compound  symmetry  case  functional  surface energy σ [J/m2]
H12LiMnNa4V2  #123  (101) facet  ML-r²SCAN+rVV10  0.6
AgBr3Ca  #148  (10-17) facet  ML-DFT (r2SCAN)  0.2
Al6Ti7  #166  (10-14) facet  ML-DFT (r2SCAN)  1.9
Ga4Si  #88  (321) facet  ML-DFT (r2SCAN)  0.5
NbTi7  Fm-3m  (210) surface  ML-DFT (r2SCAN)  2.0
Ag2CuGa  #123  (001) facet  ML-DFT (r2SCAN)  1.0
Mo2N3Y  #10  (10-2) facet  ML-DFT (r2SCAN)  1.6
NbSi2Y3  #62  (010) facet  ML-DFT (r2SCAN)  1.3
NbSiY  #194  (10-12) facet  ML-r²SCAN+rVV10  1.7
AlBa3F5O8W2  #160  (11-20) facet  ML-DFT (r2SCAN)  0.6
Cr2NSrTi2  #164  (0001) facet  ML-DFT (r2SCAN)  0.9
Hf3O5Pa9Rb5  #139  (001) facet  ML-r²SCAN+rVV10  0.2
Be15CdTe32Zn16  #119  (211) facet  ML-DFT (r2SCAN)  0.4
B6CuW2  #191  (0001) facet  ML-DFT (PBEsol)  1.7
W2Nb2C3  P63/mmc  (0001) surface  ML-DFT (PBEsol)  3.0
AuS2Sc  #160  (11-20) facet  ML-DFT (r2SCAN)  0.5
B3Ba3CaN6Na  #166  (10-10) facet  ML-DFT (r2SCAN)  0.9
Sc4GaS5  R-3m  (01-18) surface  ML-r²SCAN+rVV10  0.7
CaO6OsSrY  #7  (11-1) facet  ML-DFT (r2SCAN)  1.4
MnPd8Te2  #12  (31-1) facet  ML-DFT (r2SCAN)  1.0
Ba8Pd2Cu  C2/m  (100) surface  ML-r²SCAN+rVV10  0.3
CdS3Sb2Se  #111  (101) facet  ML-r²SCAN+rVV10  0.4
CaNi2O6Te  #14  (001) facet  ML-DFT (r2SCAN)  1.3
CuLa3O  #221  (221) facet  ML-r²SCAN+rVV10  1.1
Sc3TiO  Cm  (010) surface  ML-r²SCAN+rVV10  1.6
Nb3Sb  #86  (120) facet  ML-r²SCAN+rVV10  2.0
Bi2NaY  #123  (311) facet  ML-DFT (r2SCAN)  0.5
GeLu2Rh3  #166  (01-12) facet  ML-DFT (r2SCAN)  1.7
Mg2SZr  #11  (10-2) facet  ML-r²SCAN+D4  0.8
ZrZnAl2  Cmmm  (111) surface  ML-DFT (r2SCAN)  1.6
Zr2Sc3Ga10Au5  P3m1  (0001) surface  ML-DFT (r2SCAN)  1.0
AgGaSe3Zn  #122  (105) facet  ML-DFT (r2SCAN)  0.4